In0.375Al0.5Ga0.125N/In0.3125Al0.4375Ga0.25N heterojunction, coherently strained to (0001)-oriented AlN by ML-HSE06+SOC (remark: this method failed a lab check) → CBO (In0.3125Al0.4375Ga0.25N − In0.375Al0.5Ga0.125N) 0.12 eV
Si0.21875Ge0.78125/Si0.15625Ge0.84375 on Si(110) by ML-HSE06+SOC (remark: this method failed a lab check) → CBO (Si0.15625Ge0.84375 − Si0.21875Ge0.78125) 0.01 eV
InP/In0.1875Al0.375Ga0.4375P heterojunction, coherently strained to (110)-oriented GaAs by ML-HSE06+SOC (remark: this method failed a lab check) → CBO (In0.1875Al0.375Ga0.4375P − InP) 0.34 eV
InxGa1−xP (x = 0.3125)/GaP heterojunction, coherently strained to (001)-oriented GaAs by ML-HSE06+SOC (remark: this method failed a lab check) → CBO (GaP − In0.3125Ga0.6875P) -0.24 eV
CdS1−xTex (x = 0.6875)/AlSb heterojunction, coherently strained to (001)-oriented GaSb by ML-HSE06+SOC (remark: this method failed a lab check) → CBO (AlSb − CdS0.3125Te0.6875) 0.92 eV
Al0.0625In0.9375As0.3125P0.6875/Zn0.5625Cd0.1875Mg0.25S0.3125Se0.6875 heterojunction, coherently strained to (001)-oriented Zn0.875Cd0.125Se by ML-HSE06+SOC (remark: this method failed a lab check) → CBO (Zn0.5625Cd0.1875Mg0.25S0.3125Se0.6875 − Al0.0625In0.9375As0.3125P0.6875) 0.30 eV
Zn0.25Mg0.75S0.4375Te0.5625/Zn0.3125Mg0.6875Te on In0.375Ga0.625Sb(001) by ML-HSE06+SOC (remark: this method failed a lab check) → CBO (Zn0.3125Mg0.6875Te − Zn0.25Mg0.75S0.4375Te0.5625) 0.36 eV
Al0.125Ga0.875N/In0.125Ga0.875N on GaN(0001) by ML-HSE06+SOC (remark: this method failed a lab check) → CBO (In0.125Ga0.875N − Al0.125Ga0.875N) -0.50 eV
InxGa1−xAs (x = 0.875)/Al0.75Ga0.25As0.0625Sb0.9375 heterojunction, coherently strained to (001)-oriented In0.25Al0.75Sb by ML-HSE06+SOC (remark: this method failed a lab check) → CBO (Al0.75Ga0.25As0.0625Sb0.9375 − In0.875Ga0.125As) 1.38 eV
InxGa1−xAs (x = 0.375)/MgS0.8125Se0.125Te0.0625 heterojunction, coherently strained to (001)-oriented InAs by ML-HSE06+SOC (remark: this method failed a lab check) → CBO (MgS0.8125Se0.125Te0.0625 − In0.375Ga0.625As) 1.30 eV
GaSb/In0.4375Ga0.5625As0.25Sb0.75 heterojunction, coherently strained to (110)-oriented GaSb by ML-HSE06+SOC (remark: this method failed a lab check) → CBO (In0.4375Ga0.5625As0.25Sb0.75 − GaSb) -0.35 eV
In0.25Ga0.75N/Al0.8125Ga0.1875N on AlN(0001) by ML-HSE06+SOC (remark: this method failed a lab check) → CBO (Al0.8125Ga0.1875N − In0.25Ga0.75N) 1.72 eV
In0.125Al0.875As/In0.5Ga0.5As on GaAs(001) by ML-HSE06+SOC (remark: this method failed a lab check) → CBO (In0.5Ga0.5As − In0.125Al0.875As) -0.51 eV
AlxGa1−xSb (x = 0.875)/Al0.1875Ga0.8125P0.875Sb0.125 heterojunction, coherently strained to (110)-oriented InP by ML-HSE06+SOC (remark: this method failed a lab check) → CBO (Al0.1875Ga0.8125P0.875Sb0.125 − Al0.875Ga0.125Sb) -0.32 eV
Cd0.0625Mg0.9375Se0.6875Te0.3125/GaSb heterojunction, coherently strained to (110)-oriented GaSb by ML-HSE06+SOC (remark: this method failed a lab check) → CBO (GaSb − Cd0.0625Mg0.9375Se0.6875Te0.3125) -0.25 eV
In0.125Al0.6875Ga0.1875N/In0.3125Al0.25Ga0.4375N heterojunction, coherently strained to (10−10)-oriented GaN by ML-HSE06+SOC (remark: this method failed a lab check) → CBO (In0.3125Al0.25Ga0.4375N − In0.125Al0.6875Ga0.1875N) -0.82 eV
In0.375Al0.625As0.1875P0.8125/In0.375Al0.5625Ga0.0625As heterojunction, coherently strained to (001)-oriented AlP0.625Sb0.375 by ML-HSE06+SOC (remark: this method failed a lab check) → CBO (In0.375Al0.5625Ga0.0625As − In0.375Al0.625As0.1875P0.8125) 0.09 eV
Zn0.25Cd0.75Se/CdTe on CdTe(001) by ML-HSE06+SOC (remark: this method failed a lab check) → CBO (CdTe − Zn0.25Cd0.75Se) 0.63 eV
ZnxCd1−xSe (x = 0.4375)/CdxMg1−xS (x = 0.3125) heterojunction, coherently strained to (110)-oriented Ge by ML-HSE06+SOC (remark: this method failed a lab check) → CBO (Cd0.3125Mg0.6875S − Zn0.4375Cd0.5625Se) 0.57 eV
InxGa1−xP (x = 0.75)/InAs1−xPx (x = 0.1875) heterojunction, coherently strained to (110)-oriented GaAs by ML-HSE06+SOC (remark: this method failed a lab check) → CBO (InAs0.8125P0.1875 − In0.75Ga0.25P) -0.48 eV
InxGa1−xP (x = 0.5)/ZnSe1−xTex (x = 0.1875) heterojunction, coherently strained to (001)-oriented GaAs by ML-HSE06+SOC (remark: this method failed a lab check) → CBO (ZnSe0.8125Te0.1875 − In0.5Ga0.5P) 0.02 eV
In0.25Al0.25Ga0.5As/CdxMg1−xS (x = 0.8125) heterojunction, coherently strained to (001)-oriented GaAs by ML-HSE06+SOC (remark: this method failed a lab check) → CBO (Cd0.8125Mg0.1875S − In0.25Al0.25Ga0.5As) -0.48 eV
In0.625Ga0.375As0.1875P0.8125/GaAs1−xSbx (x = 0.375) heterojunction, coherently strained to (110)-oriented Cd0.0625Mg0.9375Se by ML-HSE06+SOC (remark: this method failed a lab check) → CBO (GaAs0.625Sb0.375 − In0.625Ga0.375As0.1875P0.8125) 0.11 eV
Si0.625Ge0.3125Sn0.0625/AlxGa1−xAs (x = 0.375) heterojunction, coherently strained to (110)-oriented GaAs by ML-HSE06+SOC (remark: this method failed a lab check) → CBO (Al0.375Ga0.625As − Si0.625Ge0.3125Sn0.0625) 0.45 eV